Surrogate-model predictions

1. beta-Ga2O3 (space group C2/m), Se on O's site next to Si on Ga's site: estimated hybrid DFT (HSE06) (remark: shallow levels aren't counted) (+3/+5) thermodynamic transition level above the valence band edge 0.5 eV
2. monoclinic hafnium oxide (space group No. 14), (F_O–Cr_i) defect complex: surrogate hybrid DFT (HSE06) (remark: shallow levels aren't counted) (+2/+3) thermodynamic transition level below the conduction band edge 3.15 eV
3. sapphire (alumina), (Ag_Al–Ti_Al) defect complex: ML-estimated hybrid DFT (HSE06) association energy (> 0 is attractive) for Ag_Al′′ + Ti_Al× ⇌ (Ag_Al-Ti_Al)′′ 0.24 eV
4. 4H-silicon carbide, (Be_C–Sc_Si) defect complex: ML-estimated hybrid DFT (HSE06) association energy (> 0 is attractive) for Be_C• + Sc_Si× + 2 h⁺ ⇌ (Be_C-Sc_Si)••• 2.11 eV
5. gallium nitride, (Ti_Ga–Y_Ga) defect complex: estimated hybrid DFT (HSE06) association energy (> 0 is attractive) for Ti_Ga× + Y_Ga× ⇌ (Ti_Ga-Y_Ga)× 0.14 eV
6. aluminum nitride, (Te_N–Te_N) defect complex: ML-hybrid DFT (HSE06) (remark: shallow levels aren't counted) (0/+1) thermodynamic transition level above the valence band edge 4.84 eV
7. In2O3 (space group Ia-3), H migration by the interstitial mechanism, bixbyite, charge +1: ML-DFT (r2SCAN) migration barrier 0.84 eV